# Surrogate-model predictions for real and hypothetical materials (not calculations)

When cubic Ba8Ca15In12Ag8Pt12 (#217) is calculated with ML-DFT (r2SCAN), the spectral position of the reflectivity minimum is 440 nm.